Properties predicted by machine learning for real and hypothetical materials (not simulated directly):

When monoclinic scandium gold arsenide Sc<sub>2</sub>AuAs<sub>2</sub> in C2/m is calculated with ML-r2SCAN, the stiffness coefficient c<sub>12</sub> is 66 GPa.
We ran ML-r2SCAN on KTaOCl4 in C2 and found that its stiffness coefficient c<sub>12</sub> is 11 GPa.
When MgCr3(SO4)6 in R3 is calculated with ML-r2SCAN+U, the stiffness coefficient c<sub>12</sub> is 23 GPa.
We ran ML-r2SCAN on monoclinic yttrium molybdenum carbide Y<sub>2</sub>Mo<sub>2</sub>C<sub>3</sub> in C2/m and found that its stiffness coefficient c<sub>12</sub> is 102 GPa.
We ran ML-r2SCAN on tetragonal Sr-Sc-Ga compound SrSc<sub>2</sub>Ga<sub>3</sub> in P4/mmm and found that its stiffness coefficient c<sub>12</sub> is 55 GPa.
When orthorhombic Ca-Sr-Rh compound Ca<sub>3</sub>Sr<sub>4</sub>Rh<sub>4</sub> in Immm is calculated with ML-r2SCAN, the stiffness coefficient c<sub>12</sub> is 29 GPa.
When trigonal magnesium ruthenium iridium oxide MgRuIrO<sub>6</sub> in P-31c is calculated with ML-r2SCAN, the stiffness coefficient c<sub>12</sub> is 145 GPa.
We ran ML-r2SCAN on tetragonal Er-Mn-Ga compound ErMnGa<sub>6</sub> in P4/mmm and found that its stiffness coefficient c<sub>12</sub> is 50 GPa.
When tetragonal Tm-V-In compound Tm<sub>4</sub>VIn<sub>3</sub> in I4/mmm is calculated with ML-r2SCAN, the stiffness coefficient c<sub>12</sub> is 22 GPa.
When Eu6Ga7Ge8Ir in I-43m is calculated with ML-r2SCAN, the stiffness coefficient c<sub>12</sub> is 39 GPa.
We ran ML-r2SCAN on hexagonal cobalt ruthenium osmium carbide Co<sub>2</sub>RuOsC in P6mm and found that its stiffness coefficient c<sub>12</sub> is 189 GPa.
When triclinic gold tin antimonide Au<sub>8</sub>SnSb<sub>2</sub> in P-1 is calculated with ML-r2SCAN, the stiffness coefficient c<sub>12</sub> is 87 GPa.
We ran ML-r2SCAN on hexagonal C<sub>5</sub>GaHf<sub>2</sub>Se<sub>3</sub> in P6<sub>3</sub>/mmc and found that its stiffness coefficient c<sub>12</sub> is 60 GPa.
We ran ML-r2SCAN+rVV10 on monoclinic Cu<sub>2</sub>SeTe<sub>2</sub> in C2/m and found that its stiffness coefficient c<sub>12</sub> is 40 GPa.
When orthorhombic N<sub>14</sub>P<sub>8</sub>Zn in Cmcm is calculated with ML-r2SCAN, the stiffness coefficient c<sub>12</sub> is 101 GPa.
We ran ML-r2SCAN on orthorhombic lanthanum aluminum arsenide La<sub>2</sub>AlAs in Cmcm and found that its stiffness coefficient c<sub>12</sub> is 31 GPa.
When tetragonal Sr-Ni-Pd-Bi compound SrNiPdBi<sub>2</sub> in P4/nmm is calculated with ML-r2SCAN, the stiffness coefficient c<sub>12</sub> is 57 GPa.
When tetragonal hafnium gold iodide HfAu<sub>12</sub>I<sub>3</sub> in P4/mmm is calculated with ML-r2SCAN, the stiffness coefficient c<sub>12</sub> is 65 GPa.
We ran ML-r2SCAN on W2Cr3B4 in Immm and found that its stiffness coefficient c<sub>12</sub> is 178 GPa.
When hexagonal Ge<sub>2</sub>Hf<sub>6</sub>S in P-62m is calculated with ML-r2SCAN, the stiffness coefficient c<sub>12</sub> is 97 GPa.
When trigonal MnO<sub>6</sub>TeZr in P-31c is calculated with ML-r2SCAN+U, the stiffness coefficient c<sub>12</sub> is 138 GPa.
When tetragonal Mg-Rh-Ga compound Mg<sub>2</sub>RhGa<sub>8</sub> in P4/mmm is calculated with ML-r2SCAN, the stiffness coefficient c<sub>12</sub> is 44 GPa.
We ran ML-r2SCAN and HSE06 on Gd₃MnAlS₇ in P6₃ and found that its stiffness coefficient c<sub>12</sub> is 34 GPa.
When tetragonal Bi<sub>2</sub>Cu<sub>2</sub>O<sub>5</sub>Te<sub>2</sub>Y<sub>4</sub> in I4/mmm is calculated with ML-r2SCAN, the stiffness coefficient c<sub>12</sub> is 64 GPa.
When NpPtH4 in I4/mmm is calculated with ML-r2SCAN, the stiffness coefficient c<sub>12</sub> is 65 GPa.
We ran ML-r2SCAN on SnCuScSeS2 in Cmcm and found that its stiffness coefficient c<sub>12</sub> is 27 GPa.
We ran ML-r2SCAN on Tl2BeF4 in Pnma and found that its stiffness coefficient c<sub>12</sub> is 26 GPa.
When orthorhombic Ba-Pd-Ga compound Ba<sub>3</sub>Pd<sub>3</sub>Ga<sub>8</sub> in Immm is calculated with ML-r2SCAN, the stiffness coefficient c<sub>12</sub> is 40 GPa.
We ran ML-r2SCAN on Sc12C5S in C2/m and found that its stiffness coefficient c<sub>12</sub> is 47 GPa.
We ran ML-r2SCAN on hexagonal Cr<sub>4</sub>GeN<sub>2</sub>S in P-6m2 and found that its stiffness coefficient c<sub>12</sub> is 71 GPa.
When monoclinic C<sub>8</sub>H<sub>6</sub>N<sub>6</sub>NiCa in C2/c is calculated with ML-r2SCAN+rVV10, the stiffness coefficient c<sub>12</sub> is 18 GPa.
When tetragonal CCr<sub>2</sub>Mn<sub>3</sub>S<sub>2</sub>Si<sub>6</sub> in I-4m2 is calculated with ML-r2SCAN, the stiffness coefficient c<sub>12</sub> is 67 GPa.